Machine-learning estimates, not calculations

- β-Ga2O3 [C2/m], Lu_Ga substitutional defect in the first coordination shell of S at a site normally held by O: ML-HSE06 binding energy with the Fermi level at the conduction band's bottom -0.38 eV
- zinc-blende ZnTe, Ga on Te's site next to interstitial Cl: ML-predicted HSE06 binding energy (positive if they attract) (Fermi level at the valence band's top) 0.69 eV
- zinc-blende GaAs, Ca in place of one Ga atom paired with a Ga vacancy: surrogate HSE06 equilibrium binding energy at mid-gap 0.1 eV
- diamond cubic silicon, substitutional Te dopant complexed with a substitutional vanadium dopant: ML-estimated DFT-HSE06 binding energy of the complex for neutral pair from neutral constituents (positive means attraction) 1.45 eV
- wurtzite GaN, Zn on Ga's site next to interstitial O: surrogate HSE06 neutral-state association energy 1.07 eV
- monoclinic HfO2 [P21/c], Fe_i defect directly beside substitutional Ta on the Hf site: ML-predicted HSE06 stabilization energy of the pair in Ta_Hf(-1) + Fe_i(-2) → Ta_Hf–Fe_i(-3) 0.23 eV
- 3C-SiC, Cu on C's site next to interstitial N: estimated HSE06 pair binding energy at total charge +1 1.81 eV
- crystalline InGaZnO4, with Ga and Zn ordered in rows, Si_Zn-Y_Zn pair: ML-HSE06 complex binding energy, Si_Zn(+2) + Y_Zn(+1) → Si_Zn–Y_Zn(+3) -0.47 eV